ML estimates for real and hypothetical materials

| Crystal | Symmetry | Theory | Result |
|---|---|---|---|
| MnAlSn2Mo2O15 | C2/c | ML-r2SCAN meta-GGA | shear modulus G 37 GPa |
| Si(110) contacted by IrSn | - | ML-r2SCAN meta-GGA | interfacial energy -0.2 J m⁻² |
| Mg2ZnO3 | Cmc21 | ML-r2SCAN and r2SCAN+rVV10 | static ε_r 6.5 |
| Co2MoSi | P4/mmm | ML-r2SCAN meta-GGA | ω_p 5.0 eV |